Estimates, from a fitted model

Columns: ML-estimated band gap [electronvolts]; ML-estimated volume per atom V₀ [Å³ per atom]; ML-estimated energy of formation [eV/atom]
Cd2.96Be0.04As2: 0.25, 25.3, -0.11
tantalum bromide (Ta3Br8): 0.72, 26.7, -1.0
Al4CdP4Se: 2.3, 21.7, -0.76
SnH5CI2.6Br0.4N2: 1.7, 20.5, -0.31
EuO0.02H1.98: 1.8, 14.10, -0.72
Al2Sr6GeSe11: 2.5, 27.0, -1.7
Ga6Ca2TeS12: 3.0, 22.8, -1.2
Cs2CoSe2: 2.1, 35.2, -1.0